compound & symmetry & functional & result \\
\hline
SrGe2O3 & Cmc21 & ML-r²SCAN & electronic contribution to the dielectric constant 4.32 \\
Sr$_3$GeTe$_7$Se & Pmn2$_1$ & ML-r²SCAN and r²SCAN+rVV10 & electronic contribution to the dielectric constant 10.1 \\
Mo$_2$MgCaO$_8$ & P-3m1 & ML-r²SCAN & electronic contribution to the dielectric constant 3.02 \\
Sr14CdNiO16 & P4/mmm & ML-HSE06, on the structure from r²SCANh & HSE06 electronic dielectric constant 3.47 \\
C$_{10}$H$_{11}$BrO$_3$ & Cc & ML-r²SCAN & ε$_{elec}$ from r2SCAN 2.77 \\
HfSi$_3$MoO$_{11}$ & P2$_1$ & ML-r²SCAN & electronic contribution to the dielectric constant 3.02 \\
Ga$_2$GeS$_5$ & Pnnm & ML-HSE & electronic contribution to the dielectric constant 5.01 \\
Sr$_3$As$_2$Se$_2$S$_4$ & Pnma & ML-r²SCAN and r²SCAN+rVV10 & electronic contribution to the dielectric constant 5.92 \\
VMnO$_3$ & P-1 & ML-HSE & electronic contribution to the dielectric constant 5.62 \\
Ta$_2$Sc$_2$Sr$_3$BaO$_{12}$ & P222 & ML-r²SCAN & electronic contribution to the dielectric constant 4.37 \\
Lu$_2$BaS$_4$ & Pnma & ML-r²SCAN and r²SCAN+rVV10 & electronic contribution to the dielectric constant 5.59 \\
AuK$_4$ICl$_2$ & P2/m & ML-HSE & electronic contribution to the dielectric constant 2.83 \\
Ca$_2$TlBr$_5$ & I4/mcm & ML-r²SCAN and r²SCAN+rVV10 & electronic contribution to the dielectric constant 3.75 \\
Cs3KSn2Se2S4 & Cmc21 & ML-HSE06, on the structure from r²SCAN & HSE06 electronic dielectric constant 3.73 \\
Ni$_2$SiO$_4$ & Fddd & ML-r²SCAN+U and HSE06 & electronic contribution to the dielectric constant 3.59 \\
MgC$_{20}$P$_2$F$_{28}$ & P-1 & ML-r²SCAN & ε$_{elec}$ from r2SCAN 2.30 \\
CoZn$_7$BeSe$_8$S & P6$_4$22 & ML-r²SCAN & electronic contribution to the dielectric constant 6.90 \\
Cr$_2$LiNaF$_6$ & P-1 & ML-HSE & electronic contribution to the dielectric constant 2.16 \\
HgInAlTeSe3 & P1 & ML-r²SCAN and r²SCAN+rVV10 & electronic contribution to the dielectric constant 7.51 \\
Sr$_2$B$_2$O$_5$ & P3$_1$ & ML-HSE & electronic contribution to the dielectric constant 2.63 \\
CsZn2HP2O8 & Cmce & ML-r²SCAN & electronic contribution to the dielectric constant 2.49 \\
Au$_2$PtCs$_4$ & I-42d & ML-r²SCAN & electronic contribution to the dielectric constant 5.82 \\
TiMnMgO$_4$ & Imma & ML-HSE & electronic contribution to the dielectric constant 4.24 \\
Zn4CdP6Se8S6 & C2 & ML-r²SCAN and r²SCAN+rVV10 & electronic contribution to the dielectric constant 6.70 \\